Estimated by a model fitted to DFT

Calculations on cubic Na2Se (111) deposited on monoclinic As2Se3 (010) with estimated r²SCAN+rVV10 yield a separation work of 0.33 J/m^2.